Approximate values from a learned model (not first-principles results):

At the ML-DFT-r2SCAN level, amorphous Co81Zr12Mo7 (at.%) (remark: a learned potential made the glass) shows a mass density ρ_m of 8.66 g/cm³.